Surrogate-model predictions

Compound & Symmetry & Case & Method & Result \\
\hline
wurtzite GaN & P63mc & Al on Ga's site next to Ta on Ga's site & estimated HSE06 hybrid DFT & binding energy (positive if they attract) (Al_Ga(0) + Ta_Ga(+1) → Al_Ga–Ta_Ga(+1)) 0.03 eV \\
ferroelectric orthorhombic HfO$_2$ & - & pair made of a substitutional iodine impurity at the oxygen site and a substitutional scandium impurity at the hafnium site ($\mathrm{I_{O}}$–$\mathrm{Sc_{Hf}}$) & estimated HSE06 hybrid DFT & binding energy (positive if they attract) (I_O(+1) + Sc_Hf(-1) → I_O–Sc_Hf(0)) 0.66 eV \\
monoclinic Ga$_2$O$_3$ & - & pair made of a substitutional tungsten impurity at the gallium site and the lithium interstitial ($\mathrm{W_{Ga}}$–$\mathrm{Li_{i}}$) & ML-estimated HSE06 hybrid DFT & binding energy (positive if they attract) (W_Ga(+1) + Li_i(+1) → W_Ga–Li_i(+2)) -0.35 eV \\
ordered Hf$_{0.5}$Zr$_{0.5}$O$_2$ & Pc, #7 & pair made of a substitutional yttrium impurity at the hafnium site and the sodium interstitial ($\mathrm{Y_{Hf}}$–$\mathrm{Na_{i}}$), ordered alloy phase & surrogate HSE06 hybrid DFT & binding energy (positive if they attract) (between neutral defects) 4.97 eV \\
diamond cubic Si & Fd$\bar{3}$m, #227 & pair made of a silicon vacancy and the sodium interstitial ($\mathrm{V_{Si}}$–$\mathrm{Na_{i}}$) & ML-HSE06 hybrid DFT & binding energy (positive if they attract) (v_Si(-2) + Na_i(+1) + e⁻ → v_Si–Na_i(-2)) 1.46 eV \\
molybdenite (MoS$_2$) & P6$_3$/mmc, #194 & pair made of a substitutional germanium impurity at the molybdenum site and a substitutional tantalum impurity at the molybdenum site ($\mathrm{Ge_{Mo}}$–$\mathrm{Ta_{Mo}}$) & ML-estimated HSE06 hybrid DFT & binding energy (positive if they attract) (between neutral defects) -0.03 eV \\
α-quartz SiO2 & P3221 & C on Si's site next to Te on O's site & ML-predicted HSE06 hybrid DFT & binding energy (positive if they attract) (Fermi level at the valence band's top) 1.93 eV \\
theta-Al2O3 & C2/m & Mg on Al's site next to interstitial Cu & ML-HSE06 hybrid DFT & binding energy (positive if they attract) (between neutral defects) 6.53 eV \\
alpha-quartz GeO$_2$ & - & pair made of a substitutional gallium impurity at the germanium site and a substitutional tungsten impurity at the germanium site ($\mathrm{Ga_{Ge}}$–$\mathrm{W_{Ge}}$) & ML-HSE06 hybrid DFT & binding energy (positive if they attract) (Fermi level at mid-gap) 1.74 eV \\
3C-SiC & F$\bar{4}$3m, #216 & pair made of a substitutional chlorine impurity at the carbon site and a substitutional ruthenium impurity at the silicon site ($\mathrm{Cl_{C}}$–$\mathrm{Ru_{Si}}$) & surrogate HSE06 hybrid DFT & binding energy (positive if they attract) (Cl_C(+2) + Ru_Si(0) → Cl_C–Ru_Si(+2)) 1.12 eV \\
zinc-blende GaAs & F-43m & Ge on Ga's site next to Sc on Ga's site & ML-HSE06 hybrid DFT & binding energy (positive if they attract) (Ge_Ga(+1) + Sc_Ga(0) → Ge_Ga–Sc_Ga(+1)) 0.01 eV \\
Si2N2O & Cmc21 & F on N's site next to interstitial Be & ML-predicted HSE06 hybrid DFT & binding energy (positive if they attract) (F_N(0) + Be_i(0) → F_N–Be_i(0)) 2.4 eV \\
tetragonal SnO & - & pair made of a substitutional lutetium impurity at the tin site and a substitutional manganese impurity at the tin site ($\mathrm{Lu_{Sn}}$–$\mathrm{Mn_{Sn}}$) & estimated HSE06 hybrid DFT & binding energy (positive if they attract) (Lu_Sn(-1) + Mn_Sn(0) → Lu_Sn–Mn_Sn(-1)) 0.14 eV \\
hafnon (HfSiO$_4$) & - & pair made of a substitutional chlorine impurity at the oxygen site and a hafnium vacancy ($\mathrm{Cl_{O}}$–$\mathrm{V_{Hf}}$) & surrogate HSE06 hybrid DFT & binding energy (positive if they attract) (Cl_O(+1) + v_Hf(0) → Cl_O–v_Hf(+1)) 2.72 eV \\
baddeleyite (ZrO$_2$) & - & pair made of a substitutional cadmium impurity at the zirconium site and a native oxygen interstitial ($\mathrm{Cd_{Zr}}$–$\mathrm{O_{i}}$) & estimated HSE06 hybrid DFT & binding energy (positive if they attract) (between neutral defects) 1.26 eV \\
cubic BAs & F-43m & Zr on B's site next to a vacancy of B & ML-estimated HSE06 hybrid DFT & binding energy (positive if they attract) (Zr_B(+1) + v_B(-2) → Zr_B–v_B(-1)) 1.69 eV \\